Output of a DFT surrogate for materials that may not exist (not calculations).

Within ML-r²SCAN, LaIrSn in Pnma (remark: without LO-TO splitting) is found to have a highest optical phonon frequency at Γ of 175 cm⁻¹. NaBi2Sb3O11 in Pn-3 was studied in ML-r²SCAN, where its bulk modulus B_0 equals 110 GPa. Within ML-G0W0 with spin-orbit coupling, As3InO12Ta2 in Ibam is found to have an estimated E_gap of 4.96 eV. The (130) surface of DyHgRbSe3 in Cmcm was studied in ML-r²SCAN, where its surface energy per unit area equals 0.31 J/m². BaIn5Mg2 in Immm was studied in ML-r²SCAN, where its modulus of elasticity in shear equals 18.4 GPa. Within ML-r²SCAN, SiO2/HfO2 (amorphous, oxide dipole layer with Gd/Sr = 50/50) (remark: a learned potential made the glass; this method failed a lab check; the HfO2 is largely crystalline) is found to have a gate threshold voltage shift of -0.859 V. non-crystalline TiO2–SiO2 (92 mol% TiO2, 8 mol% SiO2) was studied in ML-r²SCAN with HSE06's shift (remark: a learned potential made the glass; this method failed a lab check), where its estimated Tauc gap equals 4.04 eV. non-crystalline (WO3)0.478(In2O3)0.226(ZrO2)0.264(Ga2O3)0.031 was studied in ML-r²SCAN (remark: a learned potential made the glass), where its static dielectric constant equals 14.6. Rh(111) in contact with SrHfO3(001) (orthorhombic perovskite type) was studied in ML-r²SCAN+rVV10 (remark: this method failed a lab check), where its ideal work of separation equals 1.57 J/m². GaIn2Li3O6 in P63/mmc was studied in ML-r²SCAN, where its ion-clamped dielectric constant equals 3.63. Within ML-r²SCAN with HSE06's shift, non-crystalline (Ta2O5)0.58(La2O3)0.34(Al2O3)0.08 (remark: a learned potential made the glass; this method failed a lab check) is found to have an estimated Tauc gap of 4.98 eV. A Dy atom occupying a Ge lattice site in GeO4Ti in Cmmm was studied in ML-HSE06 (remark: further charges may be stable; 4f levels left out), where its (0/1−) CTL above the VBM equals 0.25 eV. Within ML-r²SCAN, the (311) surface of Mo2Ni in Cmcm is found to have a surface energy per unit area of 2.76 J/m². Within ML-r²SCAN+rVV10, the 1L WSi2N4/Rh(110) interface is found to have an unrelaxed work of separation W_sep of 0.83 J/m². The O self-interstitial in C6H11BrN2O in P-1 (in the growth that favours it most) was studied in ML-r²SCAN with HSE06 band edges (remark: further charges may be stable), where its energy of defect formation with the Fermi level at the gap centre equals 1.78 eV. The (01-1) surface of As4O7Se in P-1 was studied in ML-r²SCAN+D4, where its VBM depth below vacuum equals 6.28 eV.